Estimates for ideal, clean interfaces

formula & functional & remark & result \\
\hline
Y$_{3}$Ge$_{5}$ (010)/NaBr (100) junction & ML-r²SCAN+rVV10 & this method failed a lab check: work of separation & interface separation energy 0.4 J/m² \\
F-43m ZnSe(100) on Pna21 BiInO3(110) & ML-r²SCAN+rVV10 & - & interface separation energy 0.8 J/m² \\
Hf$_{2}$Ge (112)/GeF$_{2}$ (101) junction & ML-r²SCAN+rVV10 & this method failed a lab check: work of separation & interface separation energy 3 J/m² \\
P21/m ZrTe3(10-1) on Pnma CaZrO3(100) & ML-r²SCAN+rVV10 & this method failed a lab check: work of separation & interface separation energy 0.9 J/m² \\
Pm-3n Mo3Si(111) on Pm-3m Ti3AlC(111) & ML-r²SCAN+rVV10 & - & interface separation energy 4.4 J/m² \\
ZrPtGe (001)/Mo$_{3}$Ga (111) junction & ML-r²SCAN+rVV10 & - & interface separation energy 4.4 J/m² \\
Nb$_{5}$Te$_{4}$ (110)/Ag$_{2}$F (10$\bar{1}$0) junction & ML-r²SCAN+rVV10 & - & interface separation energy 1.1 J/m² \\
Hf (10$\bar{1}$0)/TbHg (100) junction & ML-r²SCAN+rVV10 & - & interface separation energy 2.9 J/m² \\
P63/mmc Hf(10-11) on Fd-3m Ge(100) & ML-r²SCAN+rVV10 & this method failed a lab check: work of separation & interface separation energy 2.8 J/m² \\
Fe (111)/KErS$_{2}$ (0001) junction & ML-r²SCAN+rVV10 & this method failed a lab check: work of separation & interface separation energy 0.2 J/m² \\
P-3m1 PdTe2(0001) on Pm-3m TmAu(110) & ML-r²SCAN+rVV10 & - & interface separation energy 2 J/m² \\
Ta$_{2}$AlC (0001)/Ti$_{6}$O (10$\bar{1}$0) junction & ML-r²SCAN+rVV10 & - & interface separation energy 4.4 J/m² \\
Ta$_{5}$Si$_{3}$ (110)/TbNiSb (110) junction & ML-r²SCAN+rVV10 & this method failed a lab check: work of separation & interface separation energy 3 J/m² \\
Y$_{5}$Si$_{3}$ (0001)/SrZn$_{2}$As$_{2}$ (0001) junction & ML-r²SCAN+rVV10 & this method failed a lab check: work of separation & interface separation energy 1.9 J/m² \\
YSi (001)/Hf$_{3}$Te$_{2}$ (001) junction & ML-r²SCAN+rVV10 & - & interface separation energy 0.8 J/m² \\
hexagonal NbN (10$\bar{1}$2)/Ti$_{2}$C (100) junction & ML-r²SCAN+rVV10 & - & interface separation energy 4.2 J/m² \\
TaON (100)/rhombohedral Ga$_{2}$O$_{3}$ (01$\bar{1}$2) junction & ML-r²SCAN+rVV10 & - & interface separation energy 3 J/m² \\
Cmcm ZrSi(001) on Fm-3m SrO(100) & ML-r²SCAN+rVV10 & this method failed a lab check: work of separation & interface separation energy 1.1 J/m² \\
Tc (10$\bar{1}$1)/Zr$_{2}$InN (0001) junction & ML-r²SCAN+rVV10 & - & interface separation energy 5 J/m² \\
P-6m2 MoP(0001) on P4/mmm PdHg(110) & ML-r²SCAN+rVV10 & - & interface separation energy 3.3 J/m² \\
film of LuRh₂(100) on Cs₂PtCl₆(100) & ML-r²SCAN+rVV10 & this method failed a lab check: work of separation & interface separation energy 0.6 J/m² \\
Rh (111)/corundum-structured In$_{2}$O$_{3}$ (11$\bar{2}$0) & ML-r²SCAN+rVV10 & this method failed a lab check: a work of adhesion's change between two substrates & work of interfacial separation per unit area 1.8 J/m² \\
CoSi (100)/rhombohedral GeTe (11$\bar{2}$0) junction & ML-r²SCAN+rVV10 & this method failed a lab check: work of separation & interface separation energy 1.5 J/m² \\
Al (111)/AgAlTe$_{2}$ (101) junction & ML-r²SCAN+rVV10 & this method failed a lab check: work of separation & interface separation energy 0.8 J/m² \\